Neural-network predictions for materials that may not exist (not simulated directly).

[ML-DFT-r2SCAN] monoclinic Sr6Pb12(OH)4S15Cl2 [No. 12]: electronic permittivity by r2SCAN = 7.2
[ML-DFT-r2SCAN] amorphous SiO2/HfO2 gate stack with 75% In–25% Mo oxide dipole layer (remark: a learned potential made the glass; this method failed a lab check; the HfO2 is largely crystalline): threshold shift = -0.16 V
[ML-r²SCAN+D3] silicon-antimony-tellurium-sulfur glass (9 at.% Si, 21 at.% Sb, 43 at.% Te and 27 at.% S) (remark: a learned potential made the glass): formation energy = -0.2 eV/atom
[ML-DFT-r2SCAN] amorphous SiO2/HfO2 gate stack with 75% Al–25% Tc oxide dipole layer (remark: a learned potential made the glass; this method failed a lab check; the HfO2 is largely crystalline): threshold shift = 0.04 V
[ML-DFT-r2SCAN] cubic TiFeRhSi [No. 216]: bulk modulus = 209 GPa
[ML-DFT-HSE06] monoclinic barium diselenite (BaSe2O5) [No. 15], oxygen vacancy (V_O) (remark: further charges may be stable): transition level above valence band (+1/0) = 2.0 eV
[ML-DFT-r2SCAN] Si(110)–AuGa2 interface, with interfacial B: interface energy = 0.9 J/m²
[ML-r²SCAN+rVV10] Pd(100)–1L-GaTe interface: unrelaxed work of separation = 1.6 J/m²
[ML-HSE06+SOC] CdSe/MgS on GaSb(001) (remark: this method failed a lab check): electron barrier from the first layer into the second = 1.4 eV
[ML-r²SCAN+rVV10 with HSE06 band edges] TiN(001)/layered boron nitride-structured BN(0001): electron barrier = 1.5 eV
[ML-r²SCAN+rVV10] amorphous Ga49B29Zr22 oxynitride with 76% N (remark: a learned potential made the glass): formation energy = -1.3 eV/atom
[ML-r²SCAN+rVV10] Si13.7Ti9.2Zr6.5Al4.8O65.9 glass (remark: a learned potential made the glass): Young's modulus = 89 GPa
[ML-DFT-r2SCAN] monoclinic GeSiS3 [No. 14]: electronic permittivity by r2SCAN = 5.8
[ML-r²SCAN with HSE06 band edges] Cs8Te7As8 [P1], As on Te's site (remark: further charges may be stable): transition level above valence band (0/-1) = 0.9 eV
[ML-DFT-r2SCAN] CdS(000-1)–Sc5Sn3 interface: interface energy = -1.8 J/m²
[ML-r²SCAN with HSE06 band edges] Y2LaBiO6 [C2/m], Y vacancy, in the growth that favours it most (remark: further charges may be stable): formation energy with Fermi level in mid gap = -0.5 eV
[ML-r²SCAN+U] trigonal AcThAsO6 [No. 163]: bulk modulus = 143 GPa
[ML-r²SCAN with hybrid band edges] amorphous Nb0.9Hf0.1O2.1N0.23 on AlGaAs2 (remark: a learned potential made the glass; this method failed a lab check): electron barrier = -0.3 eV
[ML-DFT-r2SCAN] ZrIr3B4 [P63/m], neutral B vacancy, B-rich: formation energy = -0.2 eV
[ML-DFT-r2SCAN] hexagonal Ta6NiAs2 [No. 189]: formation energy = -0.4 eV per atom
[ML-r²SCAN+rVV10 with HSE06 band edges] Ag(111)/BeO(11−20): electron barrier = 5.0 eV
[ML-DFT-r2SCAN] Pd in Ti at 650 K: free energy of segregation to grain boundaries = -0.3 eV
[ML-r²SCAN+rVV10] antifluorite Na2O(111) deposited on L12 Ni3Si(111) (remark: this method failed a lab check): work of separation = 0.6 J/m²
[ML-DFT (LDA)] rhombohedral Bi2InTe4 [No. 166]: bulk modulus = 41 GPa